# Predictions of a model fitted to DFT for real and hypothetical materials (not first-principles results)

Compound	Space group	System	Theory	Activation barrier for hopping [eV]
Co₇Hg₅NaRh₁₄	R-3m, no. 166	Rh vacancy hopping, path: the easiest	ML-r2SCAN on a learned potential's paths	1.60
EuNa₅P₄Ta	Cc, no. 9	interstitial Eu (Euᵢ) diffusion, ion charge: 3, path: the easiest	ML-HSE06 on a learned potential's paths	1.26
IrSSb	P2₁3, no. 198	interstitial S (Sᵢ) diffusion, path: the easiest	ML-r2SCAN on a learned potential's paths	1.13
NaUO2(NO3)3	C2/c	Na migration by the vacancy mechanism, charge: 1, path: the easiest	ML-HSE06 on a learned potential's paths	1.14
Al3In4GaN8	P-1	N migration by the vacancy mechanism, charge: -3, path: the easiest	ML-r2SCAN on a learned potential's paths	1.97
TiGe2O6	I4/m	Ge migration by the vacancy mechanism, charge: 2, path: the easiest	ML-HSE06 on a learned potential's paths	1.50
Cr₂O₉Sc₄	P-3c1, no. 165	O vacancy hopping, ion charge: -2, path: the easiest	ML-HSE06 on a learned potential's paths	1.08
Mn₂Nd₂O₇	Fd-3m, no. 227	Nd vacancy hopping, ion charge: 3, path: the easiest	ML-r2SCAN on a learned potential's paths	2.85
lead(II) arsenate (Pb₃(AsO₄)₂)	R-3m, no. 166	O vacancy hopping, ion charge: 1, path: the easiest	ML-r2SCAN on a learned potential's paths	0.39
B₇Mo₆O₃₀Y	Cm, no. 8	interstitial Mo (Moᵢ) diffusion, ion charge: 2, path: the easiest	ML-HSE06 on a learned potential's paths	1.66
GePtV₂	F-43m, no. 216	vanadium vacancy hopping, path: the easiest	ML-r2SCAN on a learned potential's paths	1.10
AgO₄V	C2/c, no. 15	vanadium vacancy hopping, ion charge: 2, path: the easiest	ML-r2SCAN on a learned potential's paths	1.81